Estimated by a model fitted to DFT

- cuprite Cu2O, diffusion of interstitial tin, charge state +4: ML-predicted DFT (r2SCAN) migration barrier 1.12 eV
- ferroelectric orthorhombic HfO2, Lu_Hf-Al_Hf pair: surrogate hybrid DFT (HSE06) pairing energy for (Al_Hf–Lu_Hf)^+1 from Al_Hf^+1 + Lu_Hf^0 (energy released on pairing) 1.28 eV
- 4H-SiC (P6_3mc), N_C-Al_Si pair: surrogate hybrid DFT (HSE06) pairing energy for EF at the VBM (energy released on pairing) 0.8 eV
- alpha-Al2O3 (R-3c), Te_O-Li_Al pair: ML-predicted hybrid DFT (HSE06) pairing energy for EF at the VBM (energy released on pairing) 4.82 eV
- rutile SnO2, migration of the C_Sn–v_Sn pair, charge state -4: ML-predicted DFT (r2SCAN) migration barrier 2.51 eV
- α-quartz SiO2 (P3_221), As_O-As_O pair: ML-predicted hybrid DFT (HSE06) (remark: shallow levels aren't counted) charge-state transition level (+1/0) referenced to the VBM 3.06 eV
- tetragonal ZrO2, diffusion of interstitial manganese, charge state +3: surrogate DFT (r2SCAN) migration barrier 2.12 eV
- wurtzite AlN, diffusion of interstitial arsenic, charge state +3: ML-DFT (r2SCAN) migration barrier 1.59 eV